Estimates for ideal, clean interfaces

Crystal & Method & Remark & Work of separation [J/m²] \\
\hline
film of zirconium nitride (100) (Fm$\bar{3}$m) on Ta$_{3}$AlC$_{2}$(0001) (P6$_{3}$/mmc) & estimated r²SCAN+rVV10 & - & 2.76 \\
film of titanium nitride (100) (Fm$\bar{3}$m) on osmium diphosphide (010) (Pnnm) & estimated r²SCAN+rVV10 & this method failed a lab check: work of separation & 1.67 \\
Fm-3m LuS(100) on Pbcn W2C(010) & estimated r²SCAN+rVV10 & - & 2.66 \\
film of Ru$_{5}$Si$_{3}$(010) (Pbam) on neodymium orthoborate (100) (Pnma) & estimated r²SCAN+rVV10 & this method failed a lab check: work of separation & 1.48 \\
antimony(0001)/sinoite-structured disilicon dinitride oxide (110) stack & estimated r²SCAN+rVV10 & this method failed its lab check & 0.65 \\
Sc(0001) on ZrO2(101) (tetragonal zirconia structure) & estimated r²SCAN+rVV10 & this method failed a lab check: a work of adhesion's change between two substrates & 2.3 \\
film of nickel arsenide (10$\bar{1}$0) (P6$_{3}$/mmc) on Ta$_{3}$Al$_{2}$C(100) (P4$_{1}$32) & estimated r²SCAN+rVV10 & - & 2.85 \\
film of niobium tetratelluride (110) (P4/mcc) on tungsten disilicide (001) (I4/mmm) & estimated r²SCAN+rVV10 & - & 1.02 \\
film of zirconium silicon selenide (001) (P4/nmm) on potassium fluoride (100) (Fm$\bar{3}$m) & estimated r²SCAN+rVV10 & this method failed a lab check: work of separation & 0.28 \\
gold(111)/MgB-terminated aluminium diboride-structured magnesium diboride (10$\bar{1}$4) stack & estimated r²SCAN+rVV10 & this method has passed no lab check, and failed one on pairs that react & 2.4 \\
film of nickel monoaluminide (110) (Pm$\bar{3}$m) on molybdenum diboride (10$\bar{1}$1) (R$\bar{3}$m) & estimated r²SCAN+rVV10 & - & 4.04 \\
film of aluminum(100) (Fm$\bar{3}$m) on copper indium oxide (11$\bar{2}$0) (R$\bar{3}$m) & estimated r²SCAN+rVV10 & this method failed a lab check: work of separation & 1.87 \\
I4/mmm In(001) on R-3c InF3(01-12) & estimated r²SCAN+rVV10 & this method failed a lab check: work of separation & 0.85 \\
Fm-3m Pt(110) on P-43m Cu3NbS4(110) & estimated r²SCAN+rVV10 & this method failed a lab check: work of separation & 2.04 \\
P63/mmc Pt2Si3(10-10) on Pnnm In4Se3(010) & estimated r²SCAN+rVV10 & this method failed a lab check: work of separation & 0.62 \\
P63/mmc Nb4AlC3(0001) on P6/mmm ZrB2(10-11) & estimated r²SCAN+rVV10 & - & 4.18 \\
Fm-3m Pd(110) on P4/mmm MnPt(110) & estimated r²SCAN+rVV10 & - & 3.98 \\
film of HoRh(111) (Pm$\bar{3}$m) on indium phosphide (111)B (F$\bar{4}$3m) & estimated r²SCAN+rVV10 & this method failed a lab check: work of separation & 3.21 \\
I4/mmm Gd2BiO2(101) on P21/m HfS3(001) & estimated r²SCAN+rVV10 & this method failed a lab check: work of separation & 1.02 \\
film of rhodium(111) (Fm$\bar{3}$m) on barium magnesium niobate (01$\bar{1}$1) (P$\bar{3}$m1) & estimated r²SCAN+rVV10 & this method failed a lab check: work of separation & 1.59 \\
film of silver(110) (Fm$\bar{3}$m) on tantalum nitride (11$\bar{2}$0) (P$\bar{6}$2m) & estimated r²SCAN+rVV10 & - & 1.38 \\
film of PdHg(101) (P4/mmm) on hafnium disilicide (021) (Cmcm) & estimated r²SCAN+rVV10 & - & 2.32 \\
film of tantalum nitride (100) (Fm$\bar{3}$m) on cesium lead chloride (100) (Pm$\bar{3}$m) & estimated r²SCAN+rVV10 & this method failed a lab check: work of separation & 0.79 \\
film of platinum(110) (Fm$\bar{3}$m) on silicon(111) (Fd$\bar{3}$m) & estimated r²SCAN+rVV10 & this method failed a lab check: work of separation & 4.21 \\